Compound & Symmetry & Case & Theory & IP [eV] \\
\hline
La2WO5(O2) & C2 & (210) surface & ML-r2SCAN+rVV10 & 6.4 \\
orthorhombic CdMg2SeTe2(100) surface & Cmc2_1, #36 & - & ML-r2SCAN & 6.2 \\